Estimates for ideal, clean interfaces

formula & functional & remark & work per unit area to separate the interface into two free surfaces [J m⁻²] \\
\hline
I4/mcm Nb5Ge3(211) on P-3m1 Hf2N2S(01-11) & ML-r²SCAN+rVV10 & this method failed a lab check: work of separation & 1.9 \\
monoclinic TaSb$_{2}$(10-1)/MgCu2-type ScNi$_{2}$(110) & ML-r²SCAN+rVV10 & - & 2.44 \\